At the ML-r2SCAN+rVV10 level, the MgO (100)/CaF₂ (110) interface, lattice match 4 (remark: this method failed a lab check) shows a work of separation W_sep of 0.6 J/m2.
At the ML-r2SCAN+rVV10 level, the TaNi₃ (100)/Hf (0001) interface (remark: this method failed a lab check) shows a work of separation W_sep of 4.8 J/m2.
According to ML-r2SCAN+rVV10, the Ta₂N (0001)/Nb₄O₅ (100) interface (remark: this method failed a lab check) has a work of separation W_sep of 4.5 J/m2.
According to ML-r2SCAN+rVV10, the Cu₂CdSiTe₄ (001)/MgGeAs₂ (001) interface (remark: this method failed a lab check) has a work of separation W_sep of 0.9 J/m2.
According to ML-r2SCAN+rVV10, the Ni₂B (110)/BAs (100) interface (remark: this method failed a lab check) has a work of separation W_sep of 3.3 J/m2.
According to ML-r2SCAN+rVV10, the Pt (100)/BaNbO₃ (100) interface (remark: this method failed a lab check) has a work of separation W_sep of 3.0 J/m2.
At the ML-r2SCAN+rVV10 level, the TiSi (110)/TlAgTe (001) interface (remark: this method failed a lab check) shows a work of separation W_sep of 1.4 J/m2.
At the ML-r2SCAN+rVV10 level, P4/mmm FePt(001) on I4mm BaSrTi2O6(110) [perovskite (100)] (remark: this method failed a lab check) shows a work of separation W_sep of 2.6 J/m2.
At the ML-r2SCAN+rVV10 level, the Li₂O (111)/Pd₃B (110) interface (remark: this method failed a lab check) shows a work of separation W_sep of 1.2 J/m2.
At the ML-r2SCAN+rVV10 level, the ZrSi₂ (010)/Nd₂O₂S (011̄1) interface (remark: this method failed a lab check) shows a work of separation W_sep of 1.4 J/m2.
According to ML-r2SCAN+rVV10, the Cr₂AlC (0001)/BaZrN₂ (001) interface (remark: this method failed a lab check) has a work of separation W_sep of 1.2 J/m2.
According to ML-r2SCAN+rVV10, I4mm Pb2ZrTiO6(100) [perovskite (110)] on C2/m BaBiO3(20-1) (remark: this method failed a lab check) has a work of separation W_sep of 1.5 J/m2.
At the ML-r2SCAN+rVV10 level, the Ca₃PN (110)/LiTa₃O₈ (111̄) interface (remark: this method failed a lab check) shows a work of separation W_sep of 1.5 J/m2.
At the ML-r2SCAN+rVV10 level, Pm-3m SrTiO3(100) on P63/mmc Li3As(0001) (remark: this method failed a lab check) shows a work of separation W_sep of 1.5 J/m2.
At the ML-r2SCAN+rVV10 level, the NiSi (011)/HoS (100) interface (remark: this method failed a lab check) shows a work of separation W_sep of 1.9 J/m2.
According to ML-r2SCAN+rVV10, the TiN (100)/Sb₂Se₃ (100) interface, lattice match 2 (remark: this method failed a lab check) has a work of separation W_sep of 0.6 J/m2.